The numbers that follow are not calculations or measurements: all are machine-learned estimates of what the specified method would give. Some random noise has been added.

The table lists the ML-estimated r2SCAN+rVV10 interfacial work of separation for a film of Os(0001) on B-ended TiB₂(0001) with 14.4 atoms/nm² of C at the interface (remark: this method has passed no lab check, and failed one on pairs that react) as 3.47 J/m2.
The ML-estimated DFT-r2SCAN result for the interfacial work of separation (both surfaces relaxed, impurity retained by the one that binds it more strongly) of Os(0001)/CaF₂(111) with a sheet density of 5.6e14 N atoms per cm² between film and substrate (remark: not checked against measurements) is 0.2 J/m2.
According to ML-estimated DFT-r2SCAN, the relaxed separation work for W(110) on ZrC(110) with 4.8 Cr atoms per square nanometre trapped beneath the film (remark: not checked against measurements) equals 4.0 J/m2.
We consider P on Si's site next to Sb on Ge's site in zinc-blende SiGe (F-43m, an ordered alloy), for which the ML-estimated DFT-HSE06 binding energy (positive if they attract) (between neutral defects) is 0.5 eV.
For the relaxed work of separation (cost per unit area of detaching the film, with the impurity on the more favourable face) of W(110)/baddeleyite-structured HfO₂(001) with 2/3 ML of N between film and substrate (remark: this method failed a lab check: a work of adhesion's change between two substrates), ML-estimated r2SCAN+rVV10 yields 1.4 J/m2.
What does ML-estimated DFT-r2SCAN give for the interfacial work of separation (both surfaces relaxed, impurity retained by the one that binds it more strongly) of Cu(111) in contact with Ti-ended Ti₂SC(0001) across an interface containing 1.1e15 atoms/cm² of H (remark: not checked against measurements)? about 1.6 J/m2.
At the ML-estimated DFT-HSE06 level, the pairing energy (energy cost of separating the pair) for neutral defects for Ca on Ge's site next to P on Ge's site in zinc-blende SiGe (F-43m, an ordered alloy) is 1.64 eV.
Turning to the S vacancy neighboring an Au-for-Zn substitution in zinc-blende SZn, the ML-estimated DFT-HSE06 Eb for neutral defects (energy released on pairing) amounts to 3.70 eV.
With exchange and correlation described by ML-estimated DFT-HSE06, the binding energy (positive if they attract) (between neutral defects) for a Se–B defect pair (SeAs–BGa) in cubic GaAs is about 0.42 eV.
